Machine-learning estimates, not calculations

compound & theory & work of interfacial separation [J/m2] \\
\hline
Pnma Pd3B(001) on R-3m Y2C(10-14) & ML-estimated r2SCAN+rVV10 & 2.94 \\
Pt(100) (Fm-3m) on LaSn3(100) (Pm-3m) & ML-estimated r2SCAN+rVV10 & 3.8 \\